Estimates, from a fitted model

Columns: ML-estimated enthalpy of formation from the elements [eV/atom]; ML-estimated θ_D [kelvins]; ML-estimated bulk modulus B [GPa]
PtBr2, -0.32 123 19
Fe3Sc (space group P63/mmc, no. 194), -0.19 426 130
Sc5GeSe5, -1.73 341 69
V4In, -0.04 391 150
Ba2Pt3O8, -1.50 274 110
K3Pd2 (space group P42/mnm, no. 136), -0.05 155 18
Ga7Se10, -0.86 241 46
CeBrO, -3.29 254 53
PdBr, -0.36 158 32
SmSn2Br7, -1.37 138 21
LaCl3O12, -0.70 290 38
AgSe, -0.10 152 41
InIBr2 (space group R-3m, no. 166), -0.90 123 15
ZrCu5SiRh, -0.39 347 150
K2TiI6, -1.22 114 12
AgCu3S2, -0.22 228 68